Task: estimate the ML-r²SCAN+rVV10 result for Sc4Al3SbTe8Se (P21/m).
Answer: average electron effective mass 0.70 mₑ

Q: What does ML-DFT (r2SCAN) give for Ca3AgPt2Au7 (C2/m)?
A: The predicted electronic band gap is 0.00 eV.

Task: estimate the ML-DFT (r2SCAN) result for Mg8Ni2Au (C2/m).
Answer: ω_p 5.46 eV

Q: What does ML-DFT (r2SCAN) give for a (101)-oriented surface of SrFe2S4 (I422)?
A: The ionization potential is 5.75 eV.

Q: What does ML-r²SCAN with HSE06 band edges give for antisite Cd on the Ba sublattice (Cd_Ba) in BaCdF4 (C2/c) (remark: further charges may be stable)?
A: The (0/-) level relative to the valence band maximum is 5.75 eV.

Task: estimate the ML model of a dielectric-dependent hybrid + spin-orbit coupling result for KNb0.75Sb0.25O3/Sr0.5Pb0.5TiO3 on PrScO3(001) (remark: this method failed a lab check).
Answer: conduction band discontinuity ΔE_c (positive if higher in Sr0.5Pb0.5TiO3) 0.49 eV

Q: What does ML-r²SCAN+rVV10 give for Sr4Cu7AgAs4 (R3m)?
A: The ω_p is 2.34 eV.

Q: What does ML-hybrid DFT (HSE06) give for Si11N13 (P63cm)?
A: The formation energy per atom is -1.08 eV/atom.

Q: What does ML-DFT (r2SCAN) give for the crystalline WSrC2/a-HfO2 interface (remark: a learned potential made the glass)?
A: The work of adhesion W_ad for rigid separation is 2.30 J/m².

Task: estimate the ML-DFT (r2SCAN) result for the (110) surface of Mo5Ru3Y2 (P4/mmm).
Answer: work function Φ 3.88 eV

Task: estimate the ML-DFT (r2SCAN) result for Mg2Al3Si (P1).
Answer: incompressibility 68 GPa

Q: What does ML-r²SCAN+rVV10 with HSE06 band edges give for Sc(0001)/Sr-ended SrZrO3(101)?
A: The Schottky barrier height for electrons is 0.64 eV.